Machine-learning estimates for real and hypothetical materials:

We ran ML-r²SCAN+rVV10 on amorphous Sc72B22Ta6 oxide (remark: a learned potential made the glass) and found that its density is 3.91 g/cm³.

When Ti0.77Ta0.23O1.435N0.453 glass is calculated with ML-r²SCAN+rVV10 (remark: a learned potential made the glass), the density is 5.34 g/cm³.

When amorphous Ge31In14Se55 is calculated with ML-r²SCAN+rVV10 (remark: a learned potential made the glass), the density is 5.02 g/cm³.

When 51Ga2O3·49Ta2O5 glass is calculated with ML-r²SCAN+rVV10 (remark: a learned potential made the glass), the density is 6.49 g/cm³.